Estimates, from a fitted model

For each compound: ML-estimated α_L [10⁻⁶ K⁻¹]; ML-estimated heat of formation [eV per atom]; ML-estimated bulk modulus [GPa]; ML-estimated Debye temperature [K]; ML-estimated volume per atom [Å^3]
Br5 O4 Os2: 25.8 -0.62 18.8 150 23
Al6 As1 [R-3m]: 14.5 -0.10 74 420 18.8
O11 Pb2 Se3 W1: 18.5 -1.32 44.3 230 15.0
S4I1.97Br0.03O15: 27.4 -1.01 19.5 230 15.1
CaTi3.88Fe0.12Cu3O12: 9.5 -2.57 215 630 10.1
NbSe0.1395N0.7905: 7.7 -1.11 243 460 12.2
Ta0.8Nb0.2: 6.8 -0.03 191 250 18.0
Co1 Nd2 O4: 12.1 -3.01 140 390 13.1
Al2 Ba1 Ge1 Se6 [R3]: 11.2 -1.16 35.0 220 27
Mn0.05Co0.95Ge2.33: 14.1 -0.13 136 400 14.9
Cs3Na(WO4)2: 28.8 -2.34 27.8 200 20
Ge2BO: 9.1 -0.77 53 340 16.1
Mg2Mo2O7 [Fd-3m]: 7.4 -2.41 146 540 11.6
Hg4OI6 [P63mc]: 25.3 -0.38 18.3 89 35
Al2 Ge1 S6 Sr1: 10.9 -1.33 40.5 310 22
Ir3 Pb1: 8.4 0.12 229 210 15.9
Ir3 Ni4 O10 [P21/c]: 8.0 -1.06 202 390 10.1
Ni0.8Zn0.2O: 11.5 -1.36 185 560 9.3
Mo1 Sn2: 12.6 -0.05 117 310 20
Ga1 Ge2 Li1 S6: 10.1 -0.79 32.6 290 22
Mg2SiSe4 [Pnma]: 13.0 -1.13 51 280 23
Ca1 F6 H4 O2 Pt1: 23.0 -1.99 33.2 300 10.9
Ni0.44Co0.56Cr2O4: 8.0 -2.11 198 550 10.3
Ba0.4Sr0.6Be2N2: 9.6 -1.16 101 520 12.6